ML estimates for known or invented materials (not simulated directly)

NaTi2AgAu2O6 in P21/c | ML-r²SCAN | predicted band gap: 1.23 eV
HfMgSc$_{2}$ in Pmm2, no. 25 | ML-r²SCAN | predicted band gap: 0.00 eV